# A fitted model's guesses for materials that may not exist (not first-principles results)

1. RaTcO3 (space group P63/mmc), (11-24) surface, from the bulk band edges: ML-r2SCAN+U E_vac − E_VBM 4.37 eV
2. K3InS3 (space group #12): ML-r2SCAN, quasi-harmonic to first order average linear CTE at 300 K (r2SCAN) 26.5 ppm/°C
3. amorphous Ga51S34Te15: ML-DFT-r2SCAN (remark: a learned potential made the glass) static relative permittivity 14.0
4. BaWZrO5F2 (space group #11), substitutional chlorine on the oxygen site (Cl_O): ML-r2SCAN with HSE06 band edges (remark: further charges may be stable) trap level Et − Ev (0/-) 4.69 eV
5. Ti3Mn6VO14 (space group #64): ML-r2SCAN+U+rVV10 formation energy from the elements -2.57 eV atom⁻¹
6. Ba3Cu2O5 (space group P2221), Cu vacancy: ML-r2SCAN with HSE06 band edges (remark: further charges may be stable) trap level Et − Ev (0/-) 0.89 eV
7. Na2US3 (space group Pbcm): ML-r2SCAN+U predicted Eg 0.90 eV
8. sodium(110) on top of aluminum fluoride (10−10) (rhombohedral trifluoride type): ML-r2SCAN+rVV10 (remark: this method failed a lab check) ideal work of separation 0.53 J/m²
9. BaCo2(VO4)2 (space group #148), (01-12) surface plane, from the bulk band edges: ML-r2SCAN+U E_vac − E_VBM 6.46 eV
10. Ba8PdZn2 (space group #12): ML-r2SCAN+rVV10 modulus of rigidity 5.7 GPa
11. NiScO2 (space group #166): ML-DFT-r2SCAN ion-clamped dielectric constant (r²SCAN) 6.41
12. amorphous La54As24Y22 oxide: an ML model of a learned potential density ρ 5.42 g cm⁻³
13. non-crystalline Si12Sb57Te27Se4: ML-r2SCAN+rVV10 (remark: a learned potential made the glass) formation energy relative to the pure elements 0.07 eV atom⁻¹
14. lead hafnate–potassium niobate heterointerface, strained to Ca0.5Pb0.5ZrO3 (001): an ML model of a dielectric-dependent hybrid + spin-orbit coupling (remark: this method failed a lab check) valence band discontinuity ΔEv (positive if higher in PbHfO3) 0.58 eV
15. non-crystalline 59SiO2·41PbO: ML-r2SCAN+rVV10 (remark: a learned potential made the glass) density ρ 5.09 g cm⁻³
16. CuGaO(AsO4) (space group #14), (001) surface plane: ML-DFT-r2SCAN γ_surf 0.80 J/m²
17. Zn3Mn2GeO8 (space group #160): ML-r2SCAN+U modulus of rigidity 62 GPa
18. amorphous TaO1.82N0.45/gallium nitride: ML-r2SCAN with hybrid band edges (remark: a learned potential made the glass; this method failed a lab check) conduction band discontinuity ΔEc (positive if higher in Ta1O1.82N0.45) 0.81 eV
19. YSc2Zr (space group #166): ML-MS2 predicted Eg 0.00 eV
20. non-crystalline La21B79: ML-r2SCAN+rVV10 (remark: a learned potential made the glass) formation energy relative to the pure elements -0.52 eV atom⁻¹
21. Zr3Co7Sn2 (space group #166): ML-DFT-r2SCAN formation energy from the elements -0.15 eV atom⁻¹
22. zinc selenate (space group #62): ML-DFT-r2SCAN ion-clamped dielectric constant (r²SCAN) 3.30
23. Ca3Rh2Si3 (space group #62): ML-DFT-r2SCAN modulus of rigidity 41.5 GPa
24. BaMgBiF (space group P4/nmm), Ce on Mg's site: an ML model of the study of a defect (r2SCAN+rVV10, against HSE06's band edges) (remark: further charges may be stable) defect formation energy (DFE) with EF at the center of the band gap, under defect-favoring growth conditions 1.32 eV